Surrogate-model predictions for known or invented materials (not calculations)

## LiRu2(P2O7)2 in P-1, No. 2
ML-r2SCAN results
C66: 46.6 GPa

## CoZnRhO4 in Pmm2, No. 25
ML-r2SCAN results
C66: 61.5 GPa